* TaNi$_2$ [P6$_3$/mmc], V$_\text{Ni}$ migration, path: the easiest: ML-r²SCAN on a learned potential's paths migration barrier E$_m$ 1.1 eV
* orthorhombic Nb$_2$C (100)/monoclinic BaBiO$_3$ (010) junction, lattice match 3: ML-r²SCAN+rVV10 (remark: this method failed a lab check) work of separation per unit area 4.4 J/m²
* R-3m RbHoSe2(0001) on I4/mmm Ba2PbO4(110): ML-r²SCAN+rVV10 (remark: this method failed a lab check) work of separation per unit area 0.5 J/m²
* Ag$_3$VS$_4$ [Pnma]: ML-r²SCAN+rVV10, quasi-harmonic to first order α$_V$/3 at room temperature (r2SCAN) 13 ppm/°C
* La$_2$Ti$_2$GeMoO$_{12}$(010) [P2$_1$/c], from the bulk band edges: ML-HSE06 valence band maximum below the vacuum level 8.0 eV
* Mn$_2$Hf$_3$MoSe$_3$ [Cmme]: ML-r2SCAN predicted electronic band gap 0.0 eV
* crystalline VN on amorphous HfO2: ML-r2SCAN (remark: a learned potential made the glass; this method failed a lab check) EWF 4.1 eV
* amorphous Ge21As5Se74: an ML model of a learned potential density 3.9 g/cm3
* 1L arsenene contacted by W (111): ML-r²SCAN+rVV10 with HSE06 band edges (remark: this method failed a lab check) n-type SBH 1.2 eV
* Cmc21 MoP2(010) on P-4m2 Si3Ge(112) [diamond structure (110)]: ML-r²SCAN+rVV10 with HSE06 band edges (remark: this method failed a lab check) n-type SBH 0.4 eV
* KVCo3AuSe5 [Pccm]: ML-r2SCAN bulk modulus 27 GPa
* TlZn$_2$BTe$_2$O$_2$ [P2/m]: ML-r2SCAN predicted electronic band gap 1.4 eV
* Pu$_5$Mg$_6$In$_9$ [P4/mmm]: ML-r2SCAN formation energy per atom -0.4 eV per atom
* CsHgAsS$_3$ [P2$_1$/c]: ML-HSE06 predicted electronic band gap 3.0 eV
* NaMg(CO$_3$)(OH) [Pc]: ML-r2SCAN (remark: without LO-TO splitting) highest-frequency Γ mode without LO–TO splitting 3348 cm-1
* amorphous Si$_{0.76}$Al$_{0.2}$La$_{0.04}$O$_{1.02}$N$_{0.57}$: an ML model of a learned potential density 2.9 g/cm3